Estimated by a model fitted to DFT

Q: What does surrogate r2SCAN+rVV10 give for InGaO3(0001) [P63/mmc] with a Zr3AlN(010) [Cmcm] overlayer (remark: this method failed a lab check: work of separation)?
A: The ideal work of separation is 3.9 J/m^2.

Q: What does surrogate r2SCAN+rVV10 give for CuPd(110) deposited on TiAl-terminated Ti3AlC(001) (antiperovskite type) (remark: this method has passed no lab check, and failed one on pairs that react)?
A: The ideal work of separation is 3.8 J/m^2.

Task: estimate the surrogate r2SCAN+rVV10 result for F-43m CuI(111)B on Fm-3m Na2Te(111).
Answer: ideal work of separation 0.4 J/m^2

Q: What does surrogate r2SCAN+rVV10 give for Co(0001) deposited on Li2CO3(001) (zabuyelite type) (remark: this method failed a lab check: a work of adhesion's change between two substrates)?
A: The ideal work of separation is 0.4 J/m^2.